Estimates from a network trained on simulations for real and hypothetical materials:

With ML-r²SCAN+U, we obtain for MgV₂Si₂Mo₂O₁₂ (R3, No. 146) an E_form of -2.59 eV per atom.